formula & symmetry & case & theory & remark & result \\
\hline
In2 Li1 P1 Se2 & I$\bar{4}$m2 & - & ML-DD-RSH-CAM with spin-orbit coupling & - & estimated energy gap 2.15 eV \\
F12 Sr1 V2 & I$\bar{4}$2d & - & ML-r2SCAN+U & without LO-TO splitting & top zone-centre optical mode 771 1/cm \\
Br6 Sn1 V2 & C2/m & - & ML-r2SCAN+rVV10 & - & hole effective mass 5.0 m_0 \\
Pt5 Rh1 Ti1 (001) surface & P4/mmm & - & ML-r2SCAN & - & surface energy 1.98 J/m² \\
Bi1 Nb7 O19 & P$\bar{6}$c2 & vacancy on the O sublattice & ML-r2SCAN with HSE06 band edges & further charges may be stable & transition level ε(+1/0) measured from the VBM 3.35 eV \\
Ge5 S5 Se2 Sr1 & P2$_1$/c & - & ML-HSE06 & - & estimated energy gap 1.98 eV \\
N2 O7 Ru1 & Pmm2 & - & ML-r2SCAN+rVV10 & - & hole effective mass 4.4 m_0 \\
Al8 Mg3 N16 Pb1 Sn4 & I$\bar{4}$m2 & - & ML-r2SCAN & - & r2SCAN-calculated ε$_{inf}$ 5.91 \\
Bi3 Na1 P2 Sn2 & Cmmm & - & ML-HSE06 & - & estimated energy gap 0.00 eV \\
Ag3 Ge1 In3 Se12 Si2 & P1 & - & ML-r2SCAN & - & κ$_L$ (avg., isotopically pure, 300 K, r2SCAN-BTE) 0.78 W/(m K) \\
bcc Na(100)/β-PbF$_2$(111) interface, lattice match 2 & - & - & ML-r2SCAN+rVV10 & this method failed a lab check & work of separation 0.60 J/m² \\
a-SiO$_2$/a-HfO$_2$ interface with Eu–Tl oxide interlayer (cation ratio 50:50) & - & - & ML-r2SCAN & a learned potential made the glass; this method failed a lab check; the HfO2 is largely crystalline & ΔV$_{th}$ -0.833 V \\
Fm-3m CaTe(100) on Fdd2 Au2O3(110) & - & - & ML-r2SCAN+rVV10 with HSE06 band edges & - & valence band step from Au$_2$O$_3$ to CaTe 0.95 eV \\
Ga1 Mg30 Ni1 O32 & P4/mmm & - & ML-r2SCAN+U & - & hole effective mass 21.1 m_0 \\
O7 P2 Pu1 & Pnnm & - & ML-r2SCAN & - & estimated energy gap 1.32 eV \\
RuSn/a-ZrO$_2$, interfacial oxygen 2 nm⁻² & - & - & ML-r2SCAN & a learned potential made the glass; this method failed a lab check & effective work function of the metal on the dielectric 4.61 eV \\